Machine-learning estimates, not calculations

Within ML-estimated r2SCAN+rVV10, P4/nmm BiOCl(001) on P4mm BaTiO3(100) is found to have a work of separation of 0.61 J/m².
Within ML-estimated r2SCAN+rVV10, the interface between Ga(010) and scheelite-type CaMoO4(001) (remark: this method failed a lab check: a work of adhesion's change between two substrates) is found to have a work of separation of 0.52 J/m².